Surrogate-model predictions

We ran surrogate r2SCAN+rVV10 on Pm-3m KMgF3(100) on Pnma Sb2Se3(100) and found that its work of separation is 0.2 J/m². We ran surrogate r2SCAN+rVV10 on the cubic ZrIr3(110)/cubic BAs(110) interface (remark: this method failed a lab check: work of separation) and found that its work of separation is 4.1 J/m². We ran surrogate r2SCAN+rVV10 on the orthorhombic Ru5Si3(010)/cubic HfC(100) interface and found that its work of separation is 3 J/m². When the trigonal Ti3O(0001)/B2 TiRe(110) interface is calculated with surrogate r2SCAN+rVV10, the work of separation is 5.1 J/m².